CuNi$_2$Zr (space group #225), (210) face by ML-r2SCAN meta-GGA => specific surface energy 2.05 J/m²
Br$_2$OTh$_4$ (space group #166), (0001) face by an ML model of the study of adsorption in HSE06+D4 (starting from r2SCAN's structures) => energy change on hydrogen adsorption using the HSE06 hybrid functional with Grimme's D4 dispersion -0.85 eV
tetragonal V$_8$N(100) on a cubic SiC$_2$N$_4$(100) substrate by ML-r2SCAN+rVV10 with HSE06 band edges (remark: this method failed a lab check) => Schottky barrier to the conduction band 2.84 eV
Al$_2$CF$_2$ (space group #164) by ML-r2SCAN and r2SCAN+rVV10 => ε$_{inf}$ 3.63
AlP/Hg0.3125Cd0.6875S0.625Se0.375 on InP(110) by ML-HSE06 with spin–orbit coupling (remark: this method failed a lab check) => valence band offset ΔE$_v$ (positive if lower in Hg$_{0.3125}$Cd$_{0.6875}$S$_{0.625}$Se$_{0.375}$) 0.23 eV
As$_2$O$_6$V (space group #4) by ML-DD-r2SCANH with spin-orbit coupling => estimated E$_g$ 3.28 eV
In$_{0.6875}$Ga$_{0.3125}$As$_{0.375}$P$_{0.625}$–In$_{0.5625}$Ga$_{0.4375}$As$_{0.9375}$Sb$_{0.0625}$ heterointerface on a (001) InP substrate by ML-HSE06 with spin–orbit coupling (remark: this method failed a lab check) => conduction band offset ΔE$_c$ (positive if lower in In$_{0.6875}$Ga$_{0.3125}$As$_{0.375}$P$_{0.625}$) -0.24 eV
zirconium silicon zinc oxide glass (Si/(Zr+Si+Zn) = 0.29, Zn/(Zr+Si+Zn) = 0.19) by ML-r2SCAN+rVV10 (remark: a learned potential made the glass) => mass density (ρ) 4.54 g/cm3
CrGaPt (space group #8) by ML-HSE06 hybrid DFT => estimated E$_g$ 0.00 eV
Ag$_2$CaCd$_9$ (space group #141) by ML-r2SCAN meta-GGA => formation energy -0.14 eV per atom
BBaF$_4$H$_4$O$_4$RbZn (space group #82), (110) face by ML-r2SCAN meta-GGA => ionization potential (IP) 6.48 eV
C$_{14}$H$_{14}$N$_2$S$_3$ (space group #2) by ML-HSE06 hybrid DFT => estimated E$_g$ 2.94 eV
C$_8$In$_7$La$_{21}$Ti (space group #4) by ML-DFT (PBEsol) => resistivity ρ at 300 K 318 μΩ·cm
hexagonal WS$_2$(0001) on a hexagonal MoS$_2$(0001) substrate by ML-r2SCAN+rVV10 (remark: this method failed a lab check) => ideal work of separation (W$_{sep}$) 0.33 J/m²
CaMgMoO$_6$ (space group #15) by ML-PBEsol+U => static dielectric constant ε$_0$ 17.6
BaO$_{11}$Pb$_6$Rb$_2$ (space group #25) by ML-r2SCAN+rVV10 => hole effective mass m$_p$* 1.52 m_e
RuGe (space group P213), Co on Ge's site by ML-DD-RSH-CAM (remark: further charges may be stable) => acceptor ionization energy (−1/0) 0.15 eV
amorphous Al$_2$O$_3$ with an YTc metal gate by ML-r2SCAN meta-GGA (remark: a learned potential made the glass) => unrelaxed work of separation 2.98 J/m²
CuO$_7$S$_2$ (space group #15), (010) face by ML-r2SCAN+U+rVV10 => specific surface energy 0.26 J/m²
Y2CrTiO8 (space group Cmmm) by ML-HSE06 hybrid DFT => ε$_{inf}$ 5.69
Al$_7$Ni$_{16}$Sc$_6$ (space group #156) by ML-r2SCAN meta-GGA => G 69 GPa
Ca$_2$O$_3$Sr (space group #70) by ML-HSE06 hybrid DFT => ε$_{inf}$ 3.36
H$_{29}$PtC$_{15}$Br$_2$N$_3$O$_6$ (space group #1) by ML-r2SCAN+rVV10 => formation energy -0.34 eV per atom
La$_5$N$_4$S$_3$Sr$_2$ (space group #223), (110) face by ML-r2SCAN+rVV10 => vacuum work function 2.24 eV